Estimates for ideal, clean interfaces

estimated r²SCAN+rVV10 gives a MoSe₂(0001) [P6₃/mmc]/BaTiSi₃O₉(0001) [P6̄c2] junction a work of separation (WoS) of 0.36 J/m².
estimated r²SCAN+rVV10 gives a Ti₂AlC(0001) [P6₃/mmc]/Y₂BiO₂(001) [I4/mmm] junction a work of separation (WoS) of 3.36 J/m².
estimated r²SCAN+rVV10 predicts that a CdTe(100) [F4̄3m]/YPtSb(100) [F4̄3m] junction has a work of separation (WoS) of 1.19 J/m².
estimated r²SCAN+rVV10 gives an Os(101̄1) [P6₃/mmc]/PbO(100) [Pbcm] junction (remark: this method failed a lab check: work of separation) a work of separation (WoS) of 1.06 J/m².